Learned estimates of DFT results (not first-principles results)

PtSr<sub>2</sub> (space group #62) | ML-r²SCAN | dielectric loss factor ε″ at 633 nm wavelength 11
Al<sub>6</sub>HfV (space group #123) | ML-r²SCAN | dielectric loss factor ε″ at 633 nm wavelength 25
Ni4Cu3Ga2 (space group P-3m1) | ML-r²SCAN | dielectric loss factor ε″ at 633 nm wavelength 14
CaZn3Al2 (space group Cmcm) | ML-r²SCAN | dielectric loss factor ε″ at 633 nm wavelength 37
CLa<sub>2</sub>Mn<sub>2</sub>Si<sub>2</sub> (space group #15) | ML-r²SCAN | dielectric loss factor ε″ at 633 nm wavelength 18
Ca3Ta9V6Ga11Rh7 (space group P3m1) | ML-r²SCAN | dielectric loss factor ε″ at 633 nm wavelength 26
Ca2Zn3GaAl4 (space group P-4m2) | ML-r²SCAN | dielectric loss factor ε″ at 633 nm wavelength 27
CoFe<sub>3</sub>Zr<sub>2</sub> (space group #194) | ML-r²SCAN | dielectric loss factor ε″ at 633 nm wavelength 28